Estimated by a model fitted to DFT

4H-SiC, nearest-neighbor pair of fluorine substituting for carbon and boron in place of one silicon atom; ML-predicted HSE06; binding energy (positive if they attract) (Fermi level at the valence band's top) 2.84 eV
diamond (C), N on C's site next to interstitial Li; ML-estimated HSE06; energy released by the reaction N_C(-1) + Li_i(+1) → N_C–Li_i(0) 3.65 eV
alpha-Al2O3 in R-3c, O atom at an interstitial site beside Li replacing an Al atom; ML-predicted HSE06; binding energy (positive if they attract) (Fermi level at mid-gap) 0.63 eV
zircon-type HfSiO4, Ti at a site normally held by Hf adjacent to Mn at a site normally held by Hf; surrogate HSE06; charge-conserving binding energy for Mn_Hf(+2) + Ti_Hf(0) → Mn_Hf–Ti_Hf(+2) -0.1 eV
2H-MoS2 in P63/mmc, Sc_Mo-Se_S pair; surrogate HSE06; binding energy (positive if they attract) (Fermi level at the conduction band's bottom) -0.02 eV
monoclinic HfO2 in P21/c, Be replacing a Hf atom beside B in place of one Hf atom; ML-predicted HSE06; neutral complex dissociation energy 1.52 eV
zinc-blende GaAs, first-neighbour pair formed by F substituting for As and Zr on the Ga sublattice; ML-HSE06; charge-neutral pair binding energy 1.01 eV
bulk 2H-WSe2, Sr-on-W substitution and a single Sc atom replacing W side by side; ML-HSE06; binding energy with pair and constituents neutral 1.45 eV